Neural-network predictions for materials that may not exist (not calculations):

- Cu(H) alloy at 900 K: ML-r²SCAN free energy of segregation to grain boundaries -0.19 eV
- W(Tl) alloy at 450 K: ML-r²SCAN free energy of segregation to grain boundaries -1.90 eV
- Pt(Y) alloy at 900 K: ML-r²SCAN free energy of segregation to grain boundaries -0.66 eV
- Cu(F) alloy at 800 K: ML-r²SCAN free energy of segregation to grain boundaries -0.90 eV
- W(Mg) alloy at 600 K: ML-r²SCAN free energy of segregation to grain boundaries -0.77 eV
- Ni(Mg) alloy at 550 K: ML-r²SCAN free energy of segregation to grain boundaries -0.58 eV
- Rh(P) alloy at 400 K: ML-r²SCAN free energy of segregation to grain boundaries -1.52 eV
- Ta(Mn) alloy at 600 K: ML-r²SCAN free energy of segregation to grain boundaries -0.70 eV
- Ag(K) alloy at 550 K: ML-r²SCAN free energy of segregation to grain boundaries -0.84 eV
- W(O) alloy at 800 K: ML-r²SCAN free energy of segregation to grain boundaries -3.13 eV
- Ag(Ga) alloy at 600 K: ML-r²SCAN free energy of segregation to grain boundaries -0.19 eV
- Mo(Ni) alloy at 650 K: ML-r²SCAN free energy of segregation to grain boundaries -1.21 eV
- Cu(Re) alloy at 850 K: ML-r²SCAN free energy of segregation to grain boundaries -0.26 eV
- Ir(Mo) alloy at 900 K: ML-r²SCAN free energy of segregation to grain boundaries -0.14 eV
- Ni(Zn) alloy at 900 K: ML-r²SCAN free energy of segregation to grain boundaries -0.17 eV
- Sn in hcp Co at 600 K: ML-r²SCAN free energy of segregation to grain boundaries -0.56 eV
- Rh(Sc) alloy at 550 K: ML-r²SCAN free energy of segregation to grain boundaries -0.48 eV
- Cu(Rh) alloy at 700 K: ML-r²SCAN free energy of segregation to grain boundaries -0.13 eV
- Pd(Mo) alloy at 800 K: ML-r²SCAN free energy of segregation to grain boundaries -0.16 eV
- Al(I) alloy at 600 K: ML-r²SCAN free energy of segregation to grain boundaries -1.79 eV
- Cu(Fe) alloy at 600 K: ML-r²SCAN free energy of segregation to grain boundaries -0.15 eV
- Cu(Mg) alloy at 850 K: ML-r²SCAN free energy of segregation to grain boundaries -0.44 eV
- Ru(Ni) alloy at 450 K: ML-r²SCAN free energy of segregation to grain boundaries -0.37 eV
- Ta(Sn) alloy at 600 K: ML-r²SCAN free energy of segregation to grain boundaries -0.44 eV
- Ti(Mg) alloy at 650 K: ML-r²SCAN free energy of segregation to grain boundaries -0.17 eV
- Rh(C) alloy at 900 K: ML-r²SCAN free energy of segregation to grain boundaries -0.72 eV
- W(Al) alloy at 600 K: ML-r²SCAN free energy of segregation to grain boundaries -0.56 eV
- Rh in Cu at 900 K: ML-r²SCAN free energy of segregation to grain boundaries -0.13 eV
- Ta(Zr) alloy at 900 K: ML-r²SCAN free energy of segregation to grain boundaries -0.51 eV
- K solute in hcp Co at 400 K: ML-r²SCAN free energy of segregation to grain boundaries -1.77 eV
- Cu(Te) alloy at 700 K: ML-r²SCAN free energy of segregation to grain boundaries -0.93 eV
- Zr in Ru at 500 K: ML-r²SCAN free energy of segregation to grain boundaries -0.66 eV